## Ga7BN8 (Cm, #8), Si_Ga
ML-r²SCAN with HSE06 band edges results
remark: further charges may be stable
(+/0) thermodynamic transition level above the valence band edge: 3.40 eV

## PtSiS (Pca21, #29), V_Si
ML-r²SCAN with HSE06 band edges results
remark: further charges may be stable
(+/0) thermodynamic transition level above the valence band edge: 0.62 eV

## Lu2Zr2O7 (C2/m, #12), Zr_i
ML-DD-RSH-CAM results
remark: further charges may be stable
(+/0) thermodynamic transition level above the valence band edge: 6.32 eV

## GaF3 (gallium trifluoride) (P4/nmm, #129), Ga_i
ML-DD-RSH-CAM results
remark: further charges may be stable
(+/0) thermodynamic transition level above the valence band edge: 8.97 eV

## Bi2Si2O7 (P21/m, #11), O_i
ML-HSE06 results
remark: further charges may be stable
(+/0) thermodynamic transition level above the valence band edge: 0.43 eV

## Cs2PbThS4 (P2/m, #10), S_Pb
ML-r²SCAN+rVV10 with HSE06 band edges results
remark: further charges may be stable
(+/0) thermodynamic transition level above the valence band edge: 0.42 eV

## Sr2PoF2 (I4/mmm, #139), V_Po
ML-DD-RSH-CAM results
remark: further charges may be stable
(+/0) thermodynamic transition level above the valence band edge: 2.26 eV

## Cu4SiP8 (I41/a), S on P's site
ML-DD-RSH-CAM results
remark: further charges may be stable
(+/0) thermodynamic transition level above the valence band edge: 1.36 eV

## Sr2In2O5 (C2/m, #12), F_O
ML-HSE06 results
remark: further charges may be stable
(+/0) thermodynamic transition level above the valence band edge: 3.03 eV

## BeO (P63mc), interstitial Be
ML-HSE06 results
remark: further charges may be stable
(+/0) thermodynamic transition level above the valence band edge: 6.79 eV

## La10Te19 (P42/n, #86), Bi_Te
ML-DD-RSH-CAM results
remark: further charges may be stable
(+/0) thermodynamic transition level above the valence band edge: 0.06 eV

## BaSn2O5 (Pnma, #62), O_i
ML-r²SCAN with HSE06 band edges results
remark: further charges may be stable
(+/0) thermodynamic transition level above the valence band edge: 1.27 eV

## SrLaAgSe2S (Cmcm, #63), Y_Sr
ML-DD-RSH-CAM results
remark: further charges may be stable
(+/0) thermodynamic transition level above the valence band edge: 2.57 eV

## HfS3 (hafnium trisulfide) (Cmcm, #63), F_S
ML-r²SCAN+rVV10 with HSE06 band edges results
remark: further charges may be stable
(+/0) thermodynamic transition level above the valence band edge: 1.56 eV

## Na3VO4 (trisodium vanadate) (I-42m, #121), Vac_Na
ML-r²SCAN with HSE06 band edges results
remark: further charges may be stable
(+/0) thermodynamic transition level above the valence band edge: 0.65 eV

## wurtzite-stannite Cu2CdSiS4, Mg_Cu
ML-HSE06 results
remark: further charges may be stable
(+/0) thermodynamic transition level above the valence band edge: 2.29 eV